Surrogate-model predictions

Calculations on N on O's site next to interstitial N in monoclinic HfO2 [P21/c] with ML-estimated HSE yield a binding energy (positive if they attract) (N_O(+2) + N_i(+2) → N_O–N_i(+4)) of 0.96 eV. With surrogate HSE, we obtain for Ca on Al's site next to F on O's site in α-Al2O3 [R-3c] a binding energy (positive if they attract) (Fermi level at the conduction band's bottom) of 0.55 eV. Calculations on a vacancy–Fe defect pair (Va_Ga–Fe_i) in zinc-blende GaAs [F-43m] with ML-estimated HSE yield a binding energy (positive if they attract) (Fermi level at mid-gap) of 1.66 eV. Calculations on a Re–W defect pair (ReCe–WCe) in ceria (CeO2) [Fm-3m] with estimated HSE yield a binding energy (positive if they attract) (Re_Ce(0) + W_Ce(0) → Re_Ce–W_Ce(0)) of 0.68 eV. With ML-estimated HSE, we obtain for a C–vacancy defect pair (CO–VBe) in wurtzite BeO a binding energy (positive if they attract) (Fermi level at the conduction band's bottom) of -1.92 eV. Calculations on a C–I defect pair (CO–IN) in sinoite (Si2N2O) with ML-predicted HSE yield a binding energy (positive if they attract) (between neutral defects) of 3.34 eV. Calculations on a F–Si defect pair (FAs–SiAs) in cubic BAs [F-43m] with ML-predicted HSE yield a binding energy (positive if they attract) (F_As(+1) + Si_As(-1) → F_As–Si_As(0)) of 0.69 eV. Calculations on an Ag–Be defect pair (AgGa–BeGa) in 3C-GaP with estimated HSE yield a binding energy (positive if they attract) (Fermi level at the conduction band's bottom) of -0.58 eV. With ML-predicted HSE, we obtain for the complex formed by a N substitutional and an interstitial vanadium atom in c-Si a binding energy (positive if they attract) (between neutral defects) of 2.32 eV. Calculations on a Ta–F defect pair (Ta_Ga–F_i) in ZnGaInO4 [P2/m] (an ordered alloy) with ML-estimated HSE yield a binding energy (positive if they attract) (between neutral defects) of 3.08 eV. Calculations on a C–Zn defect pair (CN–ZnAl) in 2H-AlN with ML-predicted HSE yield a binding energy (positive if they attract) (Fermi level at mid-gap) of -0.61 eV. Calculations on F on C's site next to O on C's site in 4H-SiC [P63mc] with ML-estimated HSE yield a binding energy (positive if they attract) (Fermi level at the conduction band's bottom) of 1.72 eV. With estimated HSE, we obtain for interstitial Li next to interstitial vanadium (V, which isn't a vacancy) in Cu2O [Pn-3m] a binding energy (positive if they attract) (Fermi level at mid-gap) of -0.24 eV. Calculations on N on As's site next to interstitial Fe in zinc-blende AlAs [F-43m] with surrogate HSE yield a binding energy (positive if they attract) (N_As(0) + Fe_i(+1) → N_As–Fe_i(+1)) of 0.2 eV. With estimated HSE, we obtain for a S–H defect pair (S_O–H_i) in MgO [Fm-3m] a binding energy (positive if they attract) (Fermi level at the conduction band's bottom) of 0.26 eV. With ML-HSE, we obtain for an As–Ta defect pair (AsIn–TaIn) in cubic InP [F-43m] a binding energy (positive if they attract) (As_In(+1) + Ta_In(+2) → As_In–Ta_In(+3)) of -0.42 eV. Calculations on a Ca–Si defect pair (CaHf–SiZr) in ordered Hf0.5Zr0.5O2 [Pc] (an ordered alloy) with estimated HSE yield a binding energy (positive if they attract) (Ca_Hf(-2) + Si_Zr(0) → Ca_Hf–Si_Zr(-2)) of 0.54 eV. Calculations on a Cl–Sn defect pair (ClN–SnB) in h-BN with ML-estimated HSE yield a binding energy (positive if they attract) (between neutral defects) of 3.37 eV. Calculations on As on O's site next to C on O's site in beta-Ga2O3 [C2/m] with ML-estimated HSE yield a binding energy (positive if they attract) (As_O(+3) + C_O(+4) → As_O–C_O(+7)) of -1.93 eV. Calculations on an Y–Na defect pair (Y_La–Na_i) in hexagonal La2O3 [P-3m1] with ML-HSE yield a binding energy (positive if they attract) (Y_La(-1) + Na_i(+1) → Y_La–Na_i(0)) of 0.32 eV. Calculations on a Be–C defect pair (BeSi–CSi) in α-quartz SiO2 [P3_221] with estimated HSE yield a binding energy (positive if they attract) (between neutral defects) of 1.17 eV. Calculations on an Al–Y defect pair (AlW–YW) in 2H-WS2 [P6_3/mmc] with ML-estimated HSE yield a binding energy (positive if they attract) (between neutral defects) of 0.75 eV. With surrogate HSE, we obtain for a B–Se defect pair (BIn–SeO) in bixbyite In2O3 a binding energy (positive if they attract) (B_In(0) + Se_O(+2) → B_In–Se_O(+2)) of 1.63 eV. Calculations on interstitial K next to interstitial Li in rutile SnO2 [P42/mnm] with estimated HSE yield a binding energy (positive if they attract) (K_i(+1) + Li_i(+1) → K_i–Li_i(+2)) of -0.18 eV.